Ag<sub>8</sub>Ti<sub>3</sub>Zn (C222)
functional: ML-r2SCAN meta-GGA
ρλ product along the best axis: 21 ×10⁻¹⁶ Ω m²

V8Ga3Co8Sn (P-1)
functional: ML-r2SCAN meta-GGA
ρλ product along the best axis: 24 ×10⁻¹⁶ Ω m²

Y<sub>2</sub>Ni<sub>5</sub>P<sub>6</sub>H<sub>5</sub> (Cmmm)
functional: ML-r2SCAN meta-GGA
ρλ product along the best axis: 18 ×10⁻¹⁶ Ω m²

In<sub>8</sub>Ru<sub>3</sub>Te<sub>4</sub>Se (R-3m)
functional: ML-r²SCAN+rVV10
ρλ product along the best axis: 28 ×10⁻¹⁶ Ω m²

La<sub>6</sub>V<sub>5</sub>Br (C2/m)
functional: ML-r²SCAN+rVV10
ρλ product along the best axis: 32 ×10⁻¹⁶ Ω m²

La<sub>4</sub>PSeTe<sub>2</sub> (P2/m)
functional: ML-r²SCAN+rVV10
ρλ product along the best axis: 24 ×10⁻¹⁶ Ω m²

Ta<sub>14</sub>Au<sub>4</sub>C<sub>7</sub> (Cm)
functional: ML-r2SCAN meta-GGA
ρλ product along the best axis: 18 ×10⁻¹⁶ Ω m²

Sr3AgBi3 (P4/mmm)
functional: ML-r²SCAN+rVV10
ρλ product along the best axis: 21 ×10⁻¹⁶ Ω m²

Pt<sub>5</sub>ZnAs (P4/mmm)
functional: ML-r2SCAN meta-GGA
ρλ product along the best axis: 14 ×10⁻¹⁶ Ω m²

Sc8Bi3Te4S (R-3m)
functional: ML-r²SCAN+rVV10
ρλ product along the best axis: 23 ×10⁻¹⁶ Ω m²

Ce<sub>12</sub>AgAl<sub>3</sub> (P4/mmm)
functional: ML-r2SCAN meta-GGA
ρλ product along the best axis: 19 ×10⁻¹⁶ Ω m²

Al<sub>3</sub>ZnNi<sub>2</sub>Au<sub>18</sub> (I4/mmm)
functional: ML-r2SCAN meta-GGA
ρλ product along the best axis: 11 ×10⁻¹⁶ Ω m²

Na<sub>4</sub>Y<sub>2</sub>MgZn<sub>2</sub>Rh<sub>9</sub> (P1)
functional: ML-r2SCAN meta-GGA
ρλ product along the best axis: 15 ×10⁻¹⁶ Ω m²

La<sub>3</sub>Mg<sub>2</sub>Cu<sub>2</sub>Si<sub>4</sub> (Immm)
functional: ML-r2SCAN meta-GGA
ρλ product along the best axis: 26 ×10⁻¹⁶ Ω m²

YFe<sub>3</sub> (P6<sub>3</sub>/mmc)
functional: ML-r2SCAN meta-GGA
ρλ product along the best axis: 18 ×10⁻¹⁶ Ω m²

Sr<sub>2</sub>Rh<sub>4</sub>GeSn<sub>3</sub> (P-4m2)
functional: ML-r2SCAN meta-GGA
ρλ product along the best axis: 14 ×10⁻¹⁶ Ω m²

La<sub>2</sub>Ir<sub>2</sub>Zr<sub>3</sub> (Cmcm)
functional: ML-r2SCAN meta-GGA
ρλ product along the best axis: 15 ×10⁻¹⁶ Ω m²

SrRh<sub>2</sub>As<sub>4</sub> (Fddd)
functional: ML-r2SCAN meta-GGA
ρλ product along the best axis: 22 ×10⁻¹⁶ Ω m²

Sc4InAsSe2 (P321)
functional: ML-r2SCAN meta-GGA
ρλ product along the best axis: 28 ×10⁻¹⁶ Ω m²

Sc<sub>6</sub>CrRu<sub>5</sub> (Cmmm)
functional: ML-r2SCAN meta-GGA
ρλ product along the best axis: 12 ×10⁻¹⁶ Ω m²

Ni5Mo2 (C2/m)
functional: ML-r2SCAN meta-GGA
ρλ product along the best axis: 9 ×10⁻¹⁶ Ω m²

Y<sub>2</sub>Sc<sub>2</sub>In<sub>2</sub>O (I4/mmm)
functional: ML-r2SCAN meta-GGA
ρλ product along the best axis: 71 ×10⁻¹⁶ Ω m²

CaIr<sub>3</sub>Mn<sub>2</sub> (C2/m)
functional: ML-r²SCAN+rVV10
ρλ product along the best axis: 16 ×10⁻¹⁶ Ω m²

Ba<sub>5</sub>RuP<sub>3</sub> (P6<sub>3</sub>/mcm)
functional: ML-r2SCAN meta-GGA
ρλ product along the best axis: 33 ×10⁻¹⁶ Ω m²

HfBa2NiCr3Sn4 (Pm)
functional: ML-r2SCAN meta-GGA
ρλ product along the best axis: 25 ×10⁻¹⁶ Ω m²

CoRh3P4 (Pm)
functional: ML-r2SCAN meta-GGA
ρλ product along the best axis: 17 ×10⁻¹⁶ Ω m²

BaLaMn<sub>2</sub>O<sub>5</sub> (P4/nmm)
functional: ML-r²SCAN+U
ρλ product along the best axis: 49 ×10⁻¹⁶ Ω m²

Cu<sub>7</sub>Pd<sub>9</sub>RuPt<sub>6</sub> (C2/m)
functional: ML-r2SCAN meta-GGA
ρλ product along the best axis: 11 ×10⁻¹⁶ Ω m²

Ni3Te2S2 (C2/m)
functional: ML-r2SCAN meta-GGA
ρλ product along the best axis: 15 ×10⁻¹⁶ Ω m²

Lu<sub>2</sub>Hf<sub>3</sub>ScNi<sub>6</sub>Te<sub>12</sub> (Immm)
functional: ML-r²SCAN+rVV10
ρλ product along the best axis: 33 ×10⁻¹⁶ Ω m²

MgSc<sub>7</sub>Hf<sub>2</sub>Bi<sub>2</sub> (I4/mmm)
functional: ML-r2SCAN meta-GGA
ρλ product along the best axis: 21 ×10⁻¹⁶ Ω m²

Re<sub>2</sub>MgO<sub>5</sub> (Cmcm)
functional: ML-r2SCAN meta-GGA
ρλ product along the best axis: 19 ×10⁻¹⁶ Ω m²